Calculated results with some random noise added

wurtzite AlN in P63mc, Ga on Al's site next to a vacancy of Al
functional: approximate HSE
remark: Ga_Al–v_Al can rearrange into a lower defect; v_Al can rearrange into a lower defect
binding energy (positive if they attract) (between neutral defects): -0.04 eV

m-hafnium oxide, nitrogen-hydrogen pair (N_i–H_i)
functional: approximate HSE
remark: H_i–N_i can rearrange into a lower defect; N_i can rearrange into a lower defect
binding energy (positive if they attract) (between neutral defects): 3.66 eV

bixbyite indium oxide, titanium-nitrogen pair (Ti_In–N_O)
functional: approximate HSE
binding energy (positive if they attract) (N_O(+2) + Ti_In(+1) → N_O–Ti_In(+3)): 0.04 eV

hexagonal La2O3 in P-3m1, Sr on La's site next to Zr on La's site
functional: approximate HSE
remark: a level of Zr_La(0) may be missing
binding energy (positive if they attract) (between neutral defects): 4.83 eV

alpha-quartz silica in P3_221, lithium-vacancy pair (Li_i–Vac_Si)
functional: approximate HSE
remark: the host may rearrange around v_Si–Li_i(-1); the host may rearrange around v_Si(-2)
binding energy (positive if they attract) (v_Si(-2) + Li_i(+1) → v_Si–Li_i(-1)): 3.86 eV

α-alumina in R-3c, copper-gallium pair (Cu_i–Ga_Al)
functional: approximate HSE
remark: the host may rearrange around Ga_Al–Cu_i(-1); the host may rearrange around Cu_i(-1)
binding energy (positive if they attract) (Ga_Al(0) + Cu_i(-1) → Ga_Al–Cu_i(-1)): 2.09 eV

germanium (Ge), oxygen-hydrogen pair (O_i–H_i)
functional: approximate HSE
binding energy (positive if they attract) (H_i(+1) + O_i(0) → H_i–O_i(+1)): 1.23 eV

alpha-SnO in P4/nmm, In on Sn's site next to K on Sn's site
functional: approximate HSE
binding energy (positive if they attract) (In_Sn(-1) + K_Sn(-1) + 2 h⁺ → In_Sn–K_Sn(0)): 0.32 eV

gallium nitride (GaN), calcium-carbon pair (Ca_Ga–C_N)
functional: approximate HSE
remark: C_N–Ca_Ga(+4) may not be converged; the host may rearrange around C_N(+3)
binding energy (positive if they attract) (C_N(+3) + Ca_Ga(+1) → C_N–Ca_Ga(+4)): 3.53 eV

diamond cubic Si in Fd-3m, Te on Si's site next to a vacancy of Si
functional: approximate HSE
binding energy (positive if they attract) (between neutral defects): 2.91 eV

2H-WS2 in P63/mmc, Ta on W's site next to a vacancy of S
functional: approximate HSE
binding energy (positive if they attract) (between neutral defects): 0.05 eV

indium phosphide (InP), vacancy-cadmium pair (Vac_P–Cd_In)
functional: approximate HSE
binding energy (positive if they attract) (between neutral defects): 2.05 eV